Rough figures, taken from calculations and perturbed at random

diamond, one N atom in place of a host C atom and the P-on-C substitution side by side by approximate HSE06 -> CBM-referenced depth of ε(+1/0) 2.21 eV
monoclinic HfO2, Mg_Hf-Y_Hf complex by approximate HSE06 -> transition level below conduction band (-1/-3) 3.97 eV
β-Ga2O3, substitutional Be on the Ga sublattice next to a Ca_Ga substitution by approximate HSE06 -> depth of the -1/-2 level below the CBM 1.7 eV
monoclinic ZrO2 (space group P21/c), Ca_Zr-Hf_Zr complex by approximate HSE06 (remark: the host may rearrange around Ca_Zr–Hf_Zr(0)) -> transition level below conduction band (0/-2) 4.05 eV
bixbyite In2O3 (space group Ia-3), Al atom occupying an In site beside an Al atom occupying an In site by approximate HSE06 -> depth of the +1/0 level below the CBM 2.09 eV
α-Al2O3, La on the Al sublattice directly beside the Ge-on-Al substitution by approximate HSE06 -> charge transition level (+2/+1) below the conduction band minimum 7.46 eV
2H-WS2 (space group P63/mmc), empty W lattice site and a single H interstitial side by side by approximate HSE06 (remark: v_W–H_i(-3) may not be converged; at or just beyond a band edge in HSE06) -> ε(-2/-3) measured down from the conduction band edge 0.5 eV
wurtzite GaN, substitutional Mn on the Ga site adjacent to the Ga monovacancy by approximate HSE06 -> 0/-1 transition level relative to the CBM (downward) 1.84 eV
zinc-blende SiGe, nearest-neighbour pair of a vacant Si site and P occupying one Si site, an ordered alloy by approximate HSE06 (remark: P_Si–v_Si(+1) can rearrange into a lower defect; P_Si–v_Si can rearrange into a lower defect; at or just beyond a band edge in HSE06) -> +2/+1 thermodynamic level below the CBM 0.65 eV
bixbyite Y2O3, Hf on Y's site next to Si on Y's site by approximate HSE06 -> 0/-1 level below the conduction band minimum 1.03 eV
cubic BN, vacancy on the N site by approximate HSE06 (remark: v_N can rearrange into a lower defect) -> ε(0/-1) measured down from the conduction band edge 0.44 eV
α-quartz GeO2 (space group P3121), Al occupying one Ge site next to one Al atom in place of a host Ge atom by approximate HSE06 -> -1/-2 level below the conduction band minimum 2.18 eV